Estimates for ideal, clean interfaces

| Compound | Method | Remark | Result |
|---|---|---|---|
| Y2C3 (100)/HfGe2 (010) interface | ML-predicted r²SCAN+rVV10 | - | interface separation energy 2.28 J/m² |
| ThN (100)/MgAl2O4 (100) interface | ML-predicted r²SCAN+rVV10 | this method failed a lab check: work of separation | interface separation energy 2.42 J/m² |
| MoC (10-10)/SrMg (110) interface | ML-predicted r²SCAN+rVV10 | - | interface separation energy 2.65 J/m² |
| K(110) on Ta-ended TaN(10−12) (tungsten carbide structure) | ML-predicted r²SCAN+rVV10 | this method has passed no lab check, and failed one on pairs that react | work of interfacial separation per unit area 1.16 J/m² |
| AlP (100)/SrTiO3 (100) interface | ML-predicted r²SCAN+rVV10 | - | interface separation energy 1.87 J/m² |
| K (110)/LiO (0001) interface | ML-predicted r²SCAN+rVV10 | this method failed a lab check: work of separation | interface separation energy 0.72 J/m² |
| SrPd2 (111)/Pt (111) interface | ML-predicted r²SCAN+rVV10 | - | interface separation energy 2.96 J/m² |
| Ga (001)/TiSi2 (111) [Fddd] interface | ML-predicted r²SCAN+rVV10 | - | interface separation energy 1.59 J/m² |
| ZnAl2S4 (110)/tetragonal ZrO2 (100) interface | ML-predicted r²SCAN+rVV10 | - | interface separation energy 0.84 J/m² |
| P-6m2 WC(10-11) on Fm-3m Au(110) | ML-predicted r²SCAN+rVV10 | - | interface separation energy 3.16 J/m² |
| olivine-type BeAl2O4 (100)/Sc (0001) interface | ML-predicted r²SCAN+rVV10 | this method failed a lab check: a work of adhesion's change between two substrates | work of interfacial separation per unit area 2.63 J/m² |
| TlInS2 (0001)/monoclinic HfO2 (10-1) interface | ML-predicted r²SCAN+rVV10 | - | interface separation energy 0.33 J/m² |
| SnO (001)/In6S7 (001) interface | ML-predicted r²SCAN+rVV10 | - | interface separation energy 0.34 J/m² |
| P63mc Ru7B3(10-10) on P4/mmm FePd(101) | ML-predicted r²SCAN+rVV10 | - | interface separation energy 4.03 J/m² |
| YP (100)/Ti2AlN (0001) interface | ML-predicted r²SCAN+rVV10 | - | interface separation energy 2.65 J/m² |
| Hf (10-10)/IrGe (001) interface | ML-predicted r²SCAN+rVV10 | - | interface separation energy 4.28 J/m² |
| MgPd (110)/As2Se3 (010) interface | ML-predicted r²SCAN+rVV10 | this method failed a lab check: work of separation | interface separation energy 1.04 J/m² |
| Imma BaAg2(011) on C2/m TaSb2(20-1) | ML-predicted r²SCAN+rVV10 | - | interface separation energy 1.3 J/m² |
| P-43m Cu3TaSe4(100) on F-43m BeSe(100) | ML-predicted r²SCAN+rVV10 | - | interface separation energy 0.57 J/m² |
| V3Sb (110)/BaSnO3 (110) interface | ML-predicted r²SCAN+rVV10 | this method failed a lab check: work of separation | interface separation energy 3.95 J/m² |
| V2C (110)/MgCu2 (100) interface | ML-predicted r²SCAN+rVV10 | - | interface separation energy 3.67 J/m² |
| Fm-3m Au(111) on F-43m NbRuSb(110) | ML-predicted r²SCAN+rVV10 | this method failed a lab check: work of separation | interface separation energy 2.45 J/m² |
| Pm-3m MgPd(110) on Pm-3m HoTl(110) | ML-predicted r²SCAN+rVV10 | - | interface separation energy 2.12 J/m² |
| ZrNi3 (10-10)/Sc3InN (100) interface | ML-predicted r²SCAN+rVV10 | - | interface separation energy 3.4 J/m² |
| Nb5N6 (0001)/LiNbO2 (0001) interface | ML-predicted r²SCAN+rVV10 | this method failed a lab check: work of separation | interface separation energy 3.05 J/m² |
| cubic TaN (100)/Cu3TaSe4 (110) interface | ML-predicted r²SCAN+rVV10 | this method failed a lab check: work of separation | interface separation energy 0.94 J/m² |
| I4/mmm TiH2(101) on R3m KNO3(11-20) | ML-predicted r²SCAN+rVV10 | this method failed a lab check: work of separation | interface separation energy 0.87 J/m² |
| PtSi (100)/AuSn (10-11) interface | ML-predicted r²SCAN+rVV10 | - | interface separation energy 2 J/m² |
| Fddd Ag2SO4(011) on Pm-3m KTaO3(110) | ML-predicted r²SCAN+rVV10 | - | interface separation energy 1.03 J/m² |
| Na2HgO2 (001)/Ca3PN (100) interface | ML-predicted r²SCAN+rVV10 | - | interface separation energy 0.62 J/m² |
| Sb (0001)/YPt3 (111) interface | ML-predicted r²SCAN+rVV10 | - | interface separation energy 1.7 J/m² |
| PbI2 (0001) [4H polytype]/Ge (100) interface | ML-predicted r²SCAN+rVV10 | - | interface separation energy 0.26 J/m² |